Estimates from a network trained on simulations for materials that may not exist (not calculations):

Task: estimate the ML-r2SCAN+U result for NaCo2P3O10 in P2/m.
Answer: effective mass of a hole (m*$_h$) 13 m_0

Task: estimate the ML-HSE06 + spin-orbit coupling result for the interface of In$_x$Ga$_{1-x}$As (x = 0.1875) with Al$_{0.25}$Ga$_{0.75}$As$_{0.5625}$Sb$_{0.4375}$, coherently strained to (001)-oriented InP (remark: this method failed a lab check).
Answer: valence band lineup (In$_{0.1875}$Ga$_{0.8125}$As measured from Al$_{0.25}$Ga$_{0.75}$As$_{0.5625}$Sb$_{0.4375}$) -0.1 eV

Q: What does ML-r2SCAN give for Fe$_3$Mg/a-HfSiO$_4$, with 4.5 O/nm² at the interface (remark: a learned potential made the glass; this method failed a lab check)?
A: The EWF is 4.1 eV.

Q: What does ML-r2SCAN give for V$_3$Ir/ZnS(110)?
A: The specific interfacial energy is 1.4 J m⁻².

Q: What does ML-r2SCAN give for crystalline NbPt/a-Al$_2$O$_3$ (remark: a learned potential made the glass; this method failed a lab check)?
A: The EWF is 4.5 eV.

Q: What does ML-r2SCAN give for Ba2MgIrO6 in R-3m (at 300 K)?
A: The isotopically pure lattice thermal conductivity is 4 W/m·K.

Task: estimate the ML-r2SCAN+rVV10 result for Zn(0001) on MgO(001) (rock salt structure) (remark: this method failed a lab check).
Answer: interface separation energy 0.6 J m⁻²

Task: estimate the ML-r2SCAN+rVV10 result for Hf$_2$Mn$_2$Bi$_4$P$_2$S$_{17}$ in Pbcn, No. 60 (T/K = 300).
Answer: isotopically pure lattice thermal conductivity 0.8 W/m·K

Q: What does ML-r2SCAN give for Al2Si2O7 in P1?
A: The ε$_s$ is 6.2.

Task: estimate the ML-r2SCAN+rVV10 result for C9Ag13Br5O5 in P21.
Answer: effective mass of a hole (m*$_h$) 1.4 m_0

Q: What does ML-HSE06 give for Ni on Mg's site in Mg2HgTe3 in Cc (remark: further charges may be stable)?
A: The charge-state transition level (0/1-) referenced to the VBM is 1.4 eV.

Task: estimate the ML-r2SCAN+rVV10 result for KFeZrTe3 in C2.
Answer: predicted E$_{gap}$ 0.1 eV

Task: estimate the ML-r2SCAN result for GaCrO$_3$ in Pcca, No. 54.
Answer: predicted E$_{gap}$ 2.5 eV

Q: What does ML-r2SCAN give for Ca dissolved in Ir at 750 K?
A: The intergranular segregation free energy is -1.5 eV.

Task: estimate the ML-r2SCAN result for crystalline Sc/a-ZrO$_2$ (remark: a learned potential made the glass).
Answer: unrelaxed interfacial separation energy per unit area 5.2 J m⁻²

Q: What does ML-r2SCAN+rVV10, averaged at 300 K give for Sr$_4$HfZr$_3$O$_{12}$ in P$\bar{1}$, No. 2?
A: The ⟨m$_h$*⟩ is 4 m_0.

Q: What does ML-r2SCAN+rVV10 give for CeCo2GeSb in #160?
A: The B$_0$ is 101 GPa.

Task: estimate the ML-r2SCAN result for LiBa$_3$IrO$_6$ in C2/c, No. 15.
Answer: ε$_s$ 18

Q: What does ML-r2SCAN give for Al$_7$GaCo$_4$Se$_2$S$_{14}$ in P4/nnc, No. 126?
A: The average electron effective mass is 7 m_0.

Task: estimate the ML-HSE06 result for HgCdS2 in Pna21.
Answer: ε$_∞$ 6.2

Q: What does ML-r2SCAN+rVV10 give for ScAl$_3$(100) (Pm$\bar{3}$m) deposited on NbTe$_4$(100) (P4/mcc) (remark: this method failed a lab check)?
A: The work of separation per unit area is 1.2 J m⁻².

Task: estimate the ML-r2SCAN+rVV10 result for the (102) surface of K2AgTaS4 in Fddd (from the bulk band edges).
Answer: VBM depth below vacuum 4.9 eV

Q: What does ML-r2SCAN+rVV10 give for amorphous 59MgO-25SnO$_2$-16ZrO$_2$ (mol%) (remark: a learned potential made the glass)?
A: The modulus of elasticity in tension is 132 GPa.

Q: What does ML-r2SCAN+rVV10 give for bilayer PbBi2S4 (remark: this method failed a lab check)?
A: The separation energy per unit area is 0.28 J m⁻².

Task: estimate the ML-PBEsol result for RaLaGdPtO$_5$ in C2, No. 5.
Answer: ε$_s$ 26

Q: What does ML-r2SCAN+rVV10 give for the Ga–Ag antisite pair in AgGaS$_2$ in Fd$\bar{3}$m, No. 227 (charge: 0)?
A: The formation energy of a close antisite pair is 0.8 eV.

Task: estimate the ML-r2SCAN result for the (01-11) surface of AuBiAs in P3m1.
Answer: surface formation energy 0.4 J m⁻²

Task: estimate the ML-r2SCAN result for the (101) surface of Ba$_4$SrMg in P4/mmm, No. 123.
Answer: electron work function 2.5 eV

Q: What does ML-r2SCAN give for Al$_3$Sb/a-Al$_2$O$_3$, with 7 O/nm² at the interface (remark: a learned potential made the glass)?
A: The unrelaxed interfacial separation energy per unit area is 2.9 J m⁻².

Q: What does ML-DD-r2SCANH with spin-orbit coupling give for Hf$_2$GeN$_4$ in P4$_1$22, No. 91?
A: The predicted E$_{gap}$ is 1.6 eV.

Q: What does ML-r2SCAN give for a neutral S monovacancy in P$_2$(SO$_3$)$_3$ in C2/c, No. 15 (in the sulfur-rich limit)?
A: The E$_{form}$ is 1.1 eV.

Task: estimate the ML-r2SCAN+rVV10 result for V$_3$Sn(100) (Pm$\bar{3}$n) deposited on ZrH$_2$(101) (I4/mmm) (remark: this method failed a lab check).
Answer: work of separation per unit area 2.8 J m⁻²